Estimates, from a fitted model

Columns: ML-estimated bulk modulus [GPa]; ML-estimated T_m [kelvin]; ML-estimated Debye temperature [kelvin]
CaAl4Os4 (P42/n, #86) is 170, 1997, 343
cerium monocarbide is 90, 2133, 286
Ti2O5 is 160, 1702, 648
Os3SeO8 is 160, 1348, 353
KAlS2 is 27, 1266, 262
Ca3(AsSe4)2 is 35, 1053, 216
Gd0.94Y0.06H2 (Fm-3m) is 74, 1495, 352
Gd0.06KSm0.94Te2 is 28, 1536, 178
HoCuIn2 is 77, 1266, 259
Al3.9Zn0.1SiC4 is 180, 2018, 823
C3SiO8 is 16, 515, 325
CaNiO2 (Cmcm, #63) is 120, 2029, 510
CaDy2 is 29, 1198, 169
Li6SmRe3O15 is 69, 1154, 383
Ca2SO5 is 67, 1525, 448
ZrMnFe is 140, 1639, 388